Estimates for ideal, clean interfaces

{"compound": "TaP (001) [I41md]/FeAl6 (001) [Cmcm] junction", "method": "ML-estimated r2SCAN+rVV10", "work of separation [J/m²]": 4.18}